Surrogate-model predictions

At the estimated r2SCAN level, interstitial Ge atoms [+4] in LaAlO3 (space group R-3c) (rhombohedral) shows a rate-limiting migration barrier of 1.91 eV. According to estimated r2SCAN, the +1 state of Cr_int in bulk 2H-WSe2 has a migration barrier of 0.94 eV. According to ML-r2SCAN, F migration by the vacancy mechanism in C (space group Fd-3m) (diamond-cubic, on C's site, paired with a vacancy of C, charge -1) has a hopping barrier for long-range diffusion of 5.72 eV. At the ML-r2SCAN level, Cu(i)^+2 in Al2O3 (space group C2/m) (θ-phase) shows a migration barrier of 0.32 eV. At the ML-predicted HSE06 level, the I_O–V_O complex carrying total charge +3 in rutile TiO2 shows a kinetic barrier to long-range diffusion of 2.11 eV. At the ML-r2SCAN level, vacancy-mediated Te diffusion in SnO (space group P4/nmm) (tetragonal, on O's site, paired with a vacancy of O, charge 0) shows a migration energy of 2.26 eV. According to ML-predicted r2SCAN, Ta on Zn moving with a neighbouring V_Zn in the -1 charge state in ZnTe (space group F-43m) (zinc-blende) has a migration barrier of 1.49 eV. According to ML-r2SCAN, Li_Al + V_Al complex, q = -5 in AlAs (zinc-blende) has a migration barrier of 1.66 eV. According to surrogate r2SCAN, the +4 state of diffusing Hf interstitials in GaAs (zinc-blende) has a migration barrier of 2.02 eV. According to estimated HSE06, nitrogen migration by the interstitial mechanism in HfSiO4 (space group I41/amd) (zircon-type, charge +1) has an energy barrier for diffusion (excluding formation) of 2.18 eV. According to estimated r2SCAN, interstitial Re diffusion in BeO (space group P63mc) (wurtzite, charge +3) has a migration barrier of 2.47 eV. At the surrogate r2SCAN level, Cr_Si–V_Si pair carrying total charge 0 in SiC (space group F-43m) (3C) shows a migration barrier of 4.91 eV.